| Compound | Symmetry | System | Method | Remark | Result |
|---|---|---|---|---|---|
| Ba2CoAuN | P4/mmm, no. 123 | (102)-oriented surface | ML-r2SCAN | - | work function φ 2.33 eV |
| La3BiS6 | R-3, no. 148 | carbon on the bismuth site | ML-r2SCAN+rVV10 with HSE06 band edges | further charges may be stable | (0/-1) charge transition level above the VBM 1.23 eV |